Estimates, from a fitted model

For each compound: ML-estimated average atomic volume [Å³ per atom]; ML-estimated thermal conductivity κ [W/(m K)]; ML-estimated modulus of rigidity [gigapascals]; ML-estimated Young's modulus [GPa]
CdH28C10I4N2: 12.52, 1.37, 4.66, 11.6
As₂H₁₆C₃S₈N₂: 13.34, 1.51, 5.4, 13.7
Mn5N12O12 [P6/mmm]: 12.80, 2.77, 16.0, 42.0
CaH₁₂N₂Cl₄O₄ [P4₃2₁2]: 11.46, 0.93, 10.3, 26.5
K₂LiCrC₆P₆: 21.6, 2.34, 9.8, 24.5
NbAlSe₂O₈ [Pca2₁]: 13.36, 2.02, 38.8, 90
MnAu0.5Cl1.5: 22.5, 1.26, 12.4, 32.4
LiW₃Cl₉: 22.7, 2.06, 11.0, 28.4
HgH₂C₂BrN₃: 15.19, 1.14, 6.1, 15.6
Ni₂Ho₅Cd₉: 22.3, 19.3, 33.9, 90
NdBP2H5NO9: 10.38, 1.22, 26.2, 65
NdInSi: 23.6, 2.72, 43.0, 107
Pr4Au2S9: 22.4, 1.17, 31.8, 81
NaEuO₂: 14.39, 4.92, 47.6, 122
Co₃Sn₃B₂F₂₄: 13.43, 1.48, 17.7, 41.5
KCaSb: 36.6, 2.26, 14.1, 34.7
OIr: 11.20, 48.4, 82, 212
InTl₀.₀₂Cu₀.₉₈S₂ [I4̄2d]: 21.3, 4.71, 25.5, 68
Li₇PSe₆ [P2₁3]: 20.1, 1.44, 15.3, 38.6
IBaO₃: 18.40, 1.08, 21.0, 55
HPbC₂SeN₃: 16.02, 1.36, 10.4, 26.2
Ni₂HgBr₅: 25.9, 1.09, 10.1, 26.6
Ba₄CaCuO₈: 16.45, 1.26, 40.2, 104
Y0.79Bi1.127In0.023S3.06: 24.3, 0.78, 24.9, 61
Cs₂W₂S₇: 29.1, 0.94, 7.9, 20.2
Li0.7Rb0.3CuF3 [Pm-3m]: 11.45, 2.01, 31.7, 80
KLiMo₃O₁₀: 14.34, 2.32, 18.5, 47.0
Rb₂Pt₃O₄: 18.43, 3.68, 16.6, 43.4
Rb2Pb2O3: 23.5, 1.14, 13.8, 35.6
La₆Cd₂₁Co₇: 21.5, 9.3, 28.8, 79
Tl₂AuI₃: 35.7, 0.253, 7.6, 20.2
ZnPd₈: 14.69, 55, 51, 144